amorphous Cu oxynitride with 11% N by ML-r2SCAN with HSE06's shift (remark: a learned potential made the glass; this method failed a lab check) → estimated optical gap E_opt from Tauc extrapolation 2.90 eV
Al0.53Ti0.29Zr0.18O0.69N0.69 glass by ML-r2SCAN with HSE06's shift (remark: a learned potential made the glass; this method failed a lab check) → estimated optical gap E_opt from Tauc extrapolation 3.30 eV
amorphous Sb56Ga12Se21Te11 by ML-r2SCAN with HSE06's shift (remark: a learned potential made the glass; this method failed a lab check) → estimated optical gap E_opt from Tauc extrapolation 0.39 eV
Ta2O5–HfO2–Nb2O5–ZnO glass (39 mol% Ta2O5, 39.7 mol% HfO2, 8.1 mol% Nb2O5, 13.2 mol% ZnO) by ML-r2SCAN with HSE06's shift (remark: a learned potential made the glass; this method failed a lab check) → estimated optical gap E_opt from Tauc extrapolation 4.56 eV
As7Sb51Se24S18 glass (at.%) by ML-r2SCAN with HSE06's shift (remark: a learned potential made the glass; this method failed a lab check) → estimated optical gap E_opt from Tauc extrapolation 0.71 eV
amorphous Sc67Hf27Ni6 oxide by ML-r2SCAN with HSE06's shift (remark: a learned potential made the glass; this method failed a lab check) → estimated optical gap E_opt from Tauc extrapolation 5.08 eV
Ge0.54La0.28Zn0.18O1.06N0.41 glass by ML-r2SCAN with HSE06's shift (remark: a learned potential made the glass; this method failed a lab check) → estimated optical gap E_opt from Tauc extrapolation 3.61 eV
amorphous Ti74N21Hf5 oxide by ML-r2SCAN with HSE06's shift (remark: a learned potential made the glass; this method failed a lab check) → estimated optical gap E_opt from Tauc extrapolation 3.86 eV